Estimated by a model fitted to DFT

According to ML-predicted r2SCAN+rVV10, YPt3(110) (Pm-3m) with an iron(110) (Im-3m) overlayer has a work of separation of 4.49 J/m². According to ML-predicted r2SCAN+rVV10, Im-3m K(110) on Fd-3m LaRu2(111) has a work of separation of 0.72 J/m². According to ML-predicted r2SCAN+rVV10, SrMg2Sb2(0001) (P-3m1) with a KPrO2(0001) (R-3m) overlayer has a work of separation of 0.35 J/m². According to ML-predicted r2SCAN+rVV10, RbSmO2(10-14) (R-3m) with a RbSmSe2(10-14) (R-3m) overlayer has a work of separation of 0.62 J/m². According to ML-predicted r2SCAN+rVV10, LaRh(001) (Cmcm) with a Ba3SnO(100) (Pm-3m) overlayer has a work of separation of 1.48 J/m². At the ML-predicted r2SCAN+rVV10 level, calcium stannate (0001) (R-3) with a ditantalum nitride (10-10) (P-31m) overlayer (remark: this method failed a lab check: work of separation) shows a work of separation of 1.42 J/m². According to ML-predicted r2SCAN+rVV10, silver bromide (110) (Fm-3m) with a lanthanum oxide (0001) (P-3m1) overlayer has a work of separation of 0.76 J/m². According to ML-predicted r2SCAN+rVV10, Ca4Bi2O(001) (I4/mmm) with an iridium(111) (Fm-3m) overlayer (remark: this method failed a lab check: work of separation) has a work of separation of 1.98 J/m².